Estimates, from a fitted model

Summary
CuAlNi
ML-estimated elastic stiffness c_11: 168 GPa
Furthermore, K₄Ca₃AlF₁₃ exhibits an ML-estimated elastic constant c11 of 90 GPa.